In place of calculations or measurements, all entries below give a machine-learned model's estimate of what the named method would yield. Some random noise has been added.

The dopant segregation energy for a single S interstitial at the plane of contact between amorphous Ba0.8La0.2O1.1 and Si(001) (remark: an idealized interface; a learned potential made the glass), according to estimated r2SCAN, is -1.82 eV.
As for the Ag_i defect at the interface between HfIr3 and SiGe(110) (remark: an idealized interface), the segregation energy (negative when the best interface site is more stable than a site inside the semiconductor) with estimated r2SCAN comes out at -1.5 eV.
[estimated HSE06] The binding energy for a substitutional Ca atom and Ba on the Ge sublattice on neighbouring sites in Ge (remark: all defects neutral) is 2.0 eV.
The entry for B on the Si sublattice at the Si(001) face beneath a layer of Y2Au (remark: an idealized interface) records the estimated r2SCAN dopant segregation energy as -1.09 eV.
The predicted interfacial work of separation (both surfaces relaxed, impurity retained by the one that binds it more strongly) for an overlayer of TiN(001) on α-cristobalite-type SiO2(001) with a sheet density of 6.3e14 C atoms per cm² at the buried interface (remark: not checked against measurements), using estimated r2SCAN, is about 0.2 J/m².
Checked the estimated HSE06 complex binding energy (sum of the two neutral formation energies minus that of the neutral pair) for Ru occupying one Si site next to interstitial Li in SiGe and got 1.3 eV.
Note on Pt at an interstitial site and an extra Co atom between lattice sites side by side in 4H-SiC: neutral-state binding energy with estimated HSE06 is 2.3 eV.
